# Approximate values from a learned model for known or invented materials

Calculations on the Zn15PdTe15 (311) surface (space group Pmn2_1) with ML-r2SCAN meta-GGA yield an IP of 5.06 eV.
With ML-r2SCAN meta-GGA, we obtain for the (100) surface of K2MoO4 (space group Pnma) an IP of 5.81 eV.
With ML-r2SCAN meta-GGA, we obtain for the (311) surface of Ra2CeMnAgPtO10 (space group Fm-3m) an IP of 4.71 eV.
Calculations on the (131) surface of Pb7Bi4Se13 (space group C2/m) with ML-r2SCAN meta-GGA yield an IP of 4.88 eV.
Calculations on the Y6Cd3O2N2H2Te6 (1-22) surface (space group P-1) with ML-r2SCAN meta-GGA yield an IP of 4.89 eV.
Calculations on the Ca8Mg8GeO4(BiO4)7F8 (100) surface (space group C2) with ML-r2SCAN meta-GGA yield an IP of 6.32 eV.
With ML-r²SCAN+rVV10, we obtain for the Y3InSe6 (110) surface (space group Cmc2_1) an IP of 5.70 eV.
Calculations on the Cs2Pt(CO3)2 (100) surface (space group C2/m) with ML-r2SCAN meta-GGA yield an IP of 3.82 eV.
Calculations on the NaMg2SbO (101) surface (space group P4/mmm) with ML-r²SCAN+rVV10 yield an IP of 3.16 eV.
Calculations on the Rb3Mn2V6O17 (120) surface (space group Pbcm) with ML-r²SCAN+U yield an IP of 4.28 eV.
With ML-r2SCAN meta-GGA, we obtain for the BaY2Si2O7F2 (010) surface (space group P-1) an IP of 6.29 eV.
With ML-r2SCAN meta-GGA, we obtain for the Ba3CuTi2O8 (31-2) surface (space group C2/m) an IP of 4.98 eV.